compound	space group	system	method	surface formation energy [J m⁻²]
Ce₄BiSbAs₄(012)	Pmmm	-	ML-r2SCAN+rVV10	0.97
BaSr3Hf4O12	I4mm	(112) surface	ML-r²SCAN	1.48
Sr₃Ag₃AsN₂O₁₂(100)	Pmn2₁	-	ML-r2SCAN+rVV10	0.67
Y₂ScRbO₅(21-30)	P6₃/mmc	-	ML-r²SCAN	1.02